{"formula": "BaCa(CO3)2", "sg": "P-1", "xc": "ML-r2SCAN", "static k value": 9.1}
{"formula": "cubic Ba3SnO(100) deposited on trirutile magnesium bismuthate (100)", "xc": "ML-r²SCAN+rVV10 with HSE06 band edges", "remark": "this method failed a lab check", "Schottky barrier to the conduction band [eV]": -0.93}
{"formula": "gallium antimonide/Al0.5Ga0.5As0.375Sb0.625 heterostructure, coherently strained to (110)-oriented GaAs", "xc": "ML-HSE06+SOC", "remark": "this method failed a lab check", "valence band discontinuity ΔE_v (positive if higher in the first layer) [eV]": 0.58}
{"formula": "amorphous W0.15Al0.04As0.17Te0.64", "xc": "ML-r²SCAN+rVV10", "remark": "a learned potential made the glass", "E [GPa]": 24.4}
{"formula": "amorphous Zr0.7Sc0.3O1.85 on In2AsP", "xc": "ML-r²SCAN with hybrid band edges", "remark": "a learned potential made the glass; this method failed a lab check", "ΔE_c (insulator relative to the semiconductor) [eV]": 2.62}
{"formula": "Na2MnGeO4", "sg": "Pc", "xc": "ML-r²SCAN+U and HSE06", "static k value": 5.84}
{"formula": "Co-Pd-Pt compound Co4PdPt3", "sg": "C2/m", "xc": "ML-r2SCAN", "plasma frequency [eV]": 5.59}
{"formula": "tantalum nickel germanide Ta3Ni4Ge2", "sg": "Cmcm", "xc": "ML-r2SCAN", "G [GPa]": 101}